Surrogate-model predictions

zinc monosulfide (ZnS) (space group F-43m), vacancy-assisted diffusion of substitutional As on S sites, zinc-blende, charge state -1 by surrogate DFT-r2SCAN => migration barrier 2.69 eV
elemental silicon (Si) (space group Fd-3m), Bi diffusing interstitially, diamond-cubic, charge state +3 by ML-DFT-HSE06 => migration barrier 1.51 eV
zircon-type ZrSiO4, Cl–W defect pair (Cl_{O}–W_{Zr}) by ML-predicted DFT-HSE06 => pair binding energy (> 0 is attractive) for (Cl_{O}–W_{Zr})′′ formed from Cl_{O}′ + W_{Zr}′ 1.38 eV
magnesium monoxide (MgO) (space group Fm-3m), Mn diffusing interstitially, rock-salt, charge state +1 by estimated DFT-r2SCAN => migration barrier 0.38 eV
baddeleyite-type hafnium(IV) oxide, Mo–S defect pair (Mo_{Hf}–S_{O}) by ML-predicted DFT-HSE06 => pair binding energy (> 0 is attractive) for Fermi level at the host's own trapped hole's level -2.97 eV
zinc-blende SiGe, Sb–F defect pair (Sb_{Si}–F_{i}), chemically ordered alloy by ML-DFT-HSE06 => pair binding energy (> 0 is attractive) for (Sb_{Si}–F_{i})× formed from Sb_{Si}• + F_{i}′ 0.41 eV
cubic indium monophosphide (space group F-43m), Ta–vacancy defect pair (Ta_{In}–V_{P}) by ML-estimated DFT-HSE06 => pair binding energy (> 0 is attractive) for (Ta_{In}–V_{P})•• formed from Ta_{In}• + V_{P}• 0.28 eV
ZrN (space group Fm-3m), Sr migration by the vacancy mechanism, rock-salt, on N's site, paired with a vacancy of N by estimated DFT-r2SCAN => migration barrier 3.81 eV
wurtzite AlN (space group P63mc), As on N's site next to B on Al's site by surrogate DFT-HSE06 => pair binding energy (> 0 is attractive) for (As_{N}–B_{Al})•• formed from As_{N}•• + B_{Al}× 1.97 eV
4H-carborundum, B–Ge defect pair (B_{C}–Ge_{C}) by surrogate DFT-HSE06 => pair binding energy (> 0 is attractive) for (B_{C}–Ge_{C})• formed from B_{C}× + Ge_{C}• 1.13 eV
zinc-blende gallium monoarsenide (space group F-43m), Cd–Zn defect pair (Cd_{Ga}–Zn_{Ga}) by ML-DFT-HSE06 (remark: shallow levels aren't counted) => (-1/-2) defect level below the bottom of the conduction band 1.08 eV
germanium (Ge) (space group Fd-3m), Ta diffusing interstitially, diamond-cubic, charge state +2 by surrogate DFT-r2SCAN => migration barrier 1.85 eV
theta-aluminum(III) oxide, Ca–Ta defect pair (Ca_{Al}–Ta_{Al}) by ML-estimated DFT-HSE06 => pair binding energy (> 0 is attractive) for (Ca_{Al}–Ta_{Al})• formed from Ca_{Al}′ + Ta_{Al}•• 1.17 eV
monoclinic zirconium(IV) oxide (space group P21/c), Sr–Ta defect pair (Sr_{Zr}–Ta_{Zr}) by estimated DFT-HSE06 => pair binding energy (> 0 is attractive) for (Sr_{Zr}–Ta_{Zr})′ formed from Sr_{Zr}′′ + Ta_{Zr}• 0.51 eV
wurtzite gallium mononitride (space group P63mc), Cd–La defect pair (Cd_{Ga}–La_{Ga}) by surrogate DFT-HSE06 (remark: shallow levels aren't counted) => (+1/0) defect level above the top of the valence band 0.1 eV
cubic yttrium sesquioxide (space group Ia-3), N–N defect pair (N_{i}–N_{i}) by ML-DFT-HSE06 => pair binding energy (> 0 is attractive) for (N_{i}–N_{i})′′′′ formed from N_{i}′′ + N_{i}′′ -0.64 eV
hafnium zirconate (HfZrO4) (space group Pc), Na–S defect pair (Na_{Zr}–S_{O}), chemically ordered alloy by ML-predicted DFT-HSE06 (remark: shallow levels aren't counted) => (+3/+1) defect level below the bottom of the conduction band 3.87 eV
monoclinic gallium sesquioxide, La–Si defect pair (La_{Ga}–Si_{Ga}) by ML-estimated DFT-HSE06 (remark: shallow levels aren't counted) => (+2/+1) defect level above the top of the valence band 0.33 eV
alpha-quartz silicon(IV) oxide, Be–Sn defect pair (Be_{Si}–Sn_{Si}) by surrogate DFT-HSE06 (remark: shallow levels aren't counted) => (-1/-2) defect level above the top of the valence band 3.13 eV
rutile titanium(IV) oxide, W–vacancy defect pair (W_{Ti}–V_{O}) by estimated DFT-HSE06 => pair binding energy (> 0 is attractive) for (W_{Ti}–V_{O})••• formed from W_{Ti}• + V_{O}•• 0.09 eV
Sc2O3 (space group Ia-3), Nb migration by the vacancy mechanism, bixbyite, on Sc's site, paired with a vacancy of Sc, charge -2 by surrogate DFT-r2SCAN => migration barrier 3.23 eV
boron nitride (BN) (space group F-43m), Fe–Ga defect pair (Fe_{B}–Ga_{B}) by ML-predicted DFT-HSE06 (remark: shallow levels aren't counted) => (+2/+1) defect level above the top of the valence band 0.15 eV
lithium metatantalate (LiTaO3) (space group R3c), Fe diffusing interstitially, rhombohedral, charge state +3 by ML-predicted DFT-r2SCAN => migration barrier 1.89 eV
quartz-type germanium(IV) oxide, Ti–K defect pair (Ti_{Ge}–K_{i}) by ML-estimated DFT-HSE06 (remark: shallow levels aren't counted) => (+1/-1) defect level above the top of the valence band 4.79 eV